Values estimated by a neural network for possibly hypothetical materials (not first-principles results)

| Formula | Space group | Case | Theory | Remark | Result |
|---|---|---|---|---|---|
| fcc rhodium (110)/orthorhombic Ca₃VN₃ (010) | - | - | ML-r2SCAN+rVV10 with HSE06 band edges | this method failed a lab check | electron Schottky barrier 1.0 eV |
| Y5NiCu4 | P4/mmm | neutral Ni vacancy, Ni-rich | ML-r2SCAN | - | formation energy E_f 1.0 eV |
| YRh₂RuAs₄ | P2/m, no. 10 | - | ML-r2SCAN | - | plasma frequency 3.1 eV |
| Ni₃Pd | Pm-3m, no. 221 | interchange of one Pd atom and one Ni atom, charge: 0 | ML-r2SCAN | - | E_f (close antisite pair) 0.1 eV |
| Pm-3m RuAl(110) on P2/c YTaO4(010), fit 2 | - | - | ML-r2SCAN+rVV10 with HSE06 band edges | this method failed a lab check | electron Schottky barrier 1.1 eV |
| Fe4CoSi | P4/mmm | (102) surface | ML-r2SCAN | - | surface energy σ 2.4 J m-2 |
| CaAu₁₁Ga | C2/m, no. 12 | - | ML-PBEsol | - | resistivity ρ at 300 K 16 uOhm cm |
| a-Zr₈₆N₁₄ (at.%) | - | - | ML-r2SCAN | a learned potential made the glass | energy of formation -0.4 eV per atom |